Estimated by a model fitted to DFT

surrogate r2SCAN+rVV10 predicts that C2/m ZnV2O6(001) on Fm-3m GeTe(100) has a work of separation of 0.3 J/m².
surrogate r2SCAN+rVV10 predicts that Fd-3m ZnGa2O4(111) on P-62m NaO(0001) has a work of separation of 1.8 J/m².
surrogate r2SCAN+rVV10 gives a film of CuSe$_2$ (010) (Pnnm) on PbTi$_3$O$_7$ (001) (P2$_1$/m) (remark: this method failed a lab check: work of separation) a work of separation of 0.3 J/m².
surrogate r2SCAN+rVV10 predicts that a film of Ba$_5$Nb$_4$O$_{15}$ (0001) (P$\bar{3}$m1) on ScAl$_3$N$_4$ (010) (Cm) [wurtzite (11-20)] has a work of separation of 1 J/m².
surrogate r2SCAN+rVV10 predicts that P6/mmm ThIr5(10-10) on Fm-3m TiN(100) has a work of separation of 2.5 J/m².
surrogate r2SCAN+rVV10 predicts that a film of VH$_2$ (111) (Fm$\bar{3}$m) on Al (110) (Fm$\bar{3}$m) has a work of separation of 1.5 J/m².
surrogate r2SCAN+rVV10 gives Pbam Y4C5(100) on R-3m Bi2Se3(0001) (remark: this method failed a lab check: work of separation) a work of separation of 1.2 J/m².
surrogate r2SCAN+rVV10 predicts that a film of Rb$_2$Se$_3$ (010) (Cmc2$_1$) on Cu$_2$ZnSnS$_4$ (001) (I$\bar{4}$) has a work of separation of 0.8 J/m².